Surrogate-model predictions (not calculations).

We ran ML-HSE06 with spin–orbit coupling on a Cd0.75Zn0.25S/GaAs heterostructure on AlP0.75Sb0.25(001) and found that its predicted first layer's gap is 2.3 eV.
When AlAs0.875P0.125/Zn0.9375Mg0.0625Se on GaAs0.875P0.125(001) is calculated with ML-HSE06 with spin–orbit coupling, the predicted first layer's gap is 2.0 eV.
When Ge/In0.0625Ga0.9375As0.9375P0.0625 on Ge(001) is calculated with ML-HSE06 with spin–orbit coupling, the predicted first layer's gap is 0.7 eV.
When In0.1875Al0.375Ga0.4375As/AlAs on InP(110) is calculated with ML-HSE06 with spin–orbit coupling, the predicted first layer's gap is 1.1 eV.
When AlN/In0.25Al0.625Ga0.125N on AlN(10−10) is calculated with ML-HSE06 with spin–orbit coupling, the predicted first layer's gap is 5.4 eV.
When an In0.0625Al0.9375P0.9375Sb0.0625/Sn0.03125Ge0.96875 heterostructure on GaAs(001) is calculated with ML-HSE06 with spin–orbit coupling, the predicted first layer's gap is 1.7 eV.
When a Ga0.125In0.875As/In0.3125Al0.3125Ga0.375Sb heterostructure on AlSb(001) is calculated with ML-HSE06 with spin–orbit coupling, the predicted first layer's gap is 0.17 eV.
We ran ML-HSE06 with spin–orbit coupling on a Ga0.75In0.25Sb/In0.375Al0.625As0.8125Sb0.1875 heterostructure on GaSb(001) and found that its predicted first layer's gap is 0.40 eV.